- monoclinic Cs2Ge2S5 (C2/c): ML-r2SCAN+rVV10 longitudinal elastic wave velocity (vl) 2.59 km/s
- In8HfTe2 (C2/m): ML-DFT-r2SCAN interband imaginary permittivity ε″ at 3 eV 15.2
- monoclinic CaH6MgO14P3V3 (P2_1/c): ML-r2SCAN with spin–orbit coupling conduction-band spin splitting 0.0 meV
- orthorhombic AgSiY2 (Amm2): ML-DFT-r2SCAN absorption cross section per particle volume (C_abs/V) for a small sphere immersed in water, 400 to 700 nm 21.6 μm²/μm³